Estimated by a model fitted to DFT

Compound & Functional & Remark & Work of separation [J/m²] \\
\hline
Pm-3n Nb3Ge(100) on I4/mmm TiGa3(112) & ML-predicted r²SCAN+rVV10 & - & 3.4 \\
Pm-3m MgPd(110) on R-3m NaRhO2(10-14) & ML-predicted r²SCAN+rVV10 & this method failed a lab check: work of separation & 1.8 \\